Learned estimates of DFT results for real and hypothetical materials.

Task: estimate the ML-r²SCAN+rVV10 result for trigonal Bi24VSb7Te48 (P-31m).
Answer: electron effective mass 0.51 m_e

Q: What does ML-r²SCAN+rVV10 give for Pnma CoB(001) on R-3m NaScO2(10-14) (remark: this method failed a lab check)?
A: The work of separation W_sep is 1.40 J m-2.

Q: What does ML-r²SCAN+rVV10 with HSE06 band edges give for monolayer PbI2 on TaN(110) (remark: this method failed a lab check)?
A: The n-type SBH is 1.04 eV.

Q: What does ML-r²SCAN with HSE06's shift give for a-Nb25.6Hf3.5O70.9 (remark: a learned potential made the glass; this method failed a lab check)?
A: The estimated band gap energy by the Tauc method is 4.18 eV.

Q: What does ML-r²SCAN+rVV10 give for rhombohedral LiSc3Te5Se3 (R3)?
A: The shear modulus of elasticity is 19.0 GPa.

Q: What does ML-r2SCAN give for the (100) surface of TeS2 (Pa-3)?
A: The ionization potential is 5.27 eV.

Q: What does ML-r2SCAN give for InGaAs2(001) covered by Ba?
A: The interface energy E_int is -2.69 J m-2.

Q: What does ML-r²SCAN+U and HSE06 give for tetragonal Gd2GaCrO6 (I4_1/a)?
A: The εs is 18.5.